| Formula | Space group | Method | Resistivity times mean free path along best axis [×10⁻¹⁶ Ω m²] |
|---|---|---|---|
| La2IrPt3In2 | P3m1, No. 156 | ML-DFT-r2SCAN | 16.0 |
| Mg8O2In | C2/m, No. 12 | ML-DFT-r2SCAN | 15.8 |
| Cs2PtMg3 | Pmm2 | ML-DFT-r2SCAN | 19.2 |
| Sc3U2Y | P4/mmm, No. 123 | ML-DFT-r2SCAN | 16.8 |
| GaAg2SnPd12S6 | Pmmn, No. 59 | ML-DFT-r2SCAN | 23.5 |
| Y3Th10Fe2Ni5 | P-31m, No. 162 | ML-DFT-r2SCAN | 19.8 |
| Ba8Ag2PtN | P2/m | ML-DFT-r2SCAN | 43.4 |
| Ga5Fe6Ru9 | P21/c | ML-DFT-r2SCAN | 15.6 |
| Ba3Pt9Zn2 | Immm, No. 71 | ML-DFT-r2SCAN | 19.4 |
| Y2Ir5GaSi2 | P4/mbm, No. 127 | ML-DFT-r2SCAN | 7.5 |
| Rh3Zn2Ge | P-3m1, No. 164 | ML-DFT-r2SCAN | 16.2 |
| Ba5SnZr | P4/mmm, No. 123 | ML-DFT-r2SCAN | 51.5 |
| TaCuNiMo | P-62m, No. 189 | ML-DFT-r2SCAN | 9.5 |
| Mg3Pd3Ga2 | Immm | ML-DFT-r2SCAN | 11.1 |
| HfFe4Zn8 | I4/mmm | ML-DFT-r2SCAN | 15.3 |
| Ag2In8Sn3 | C2 | ML-DFT-r2SCAN | 14.8 |
| Mg3Mn2FeNi3Ir | I-4m2 | ML-DFT-r2SCAN | 16.6 |
| La3Ag3In | C2/m, No. 12 | ML-DFT-r2SCAN | 18.7 |
| BaZnSbPdAu | P-31c, No. 163 | ML-DFT-r2SCAN | 16.8 |
| NbCrB2 | Amm2 | ML-DFT-r2SCAN | 8.5 |
| ScPtIn2 | Cmcm, No. 63 | ML-DFT-r2SCAN | 15.0 |
| CaAl2Dy2 | C2/m, No. 12 | ML-DFT-r2SCAN | 25.5 |
| MgCuSi | Pnma | ML-DFT-r2SCAN | 10.2 |
| CaIn2Sb2 | R-3m | ML-r2SCAN+rVV10 | 279 |